crystal; space group; system; method; result
TiV₂C; Cmmm, No. 65; (1 3 1) facet; ML-RPBE; adsorption energy of CO by RPBE -2.98 eV
Li₂In(HPO₄)(PO₄); R3m, No. 160; (011̄5) facet; ML-r2SCAN meta-GGA; ionization potential 6.79 eV